Surrogate-model predictions

ZrO2, Na on interstitial sites in charge state +1, monoclinic by ML-r2SCAN => hopping barrier for long-range diffusion 2.35 eV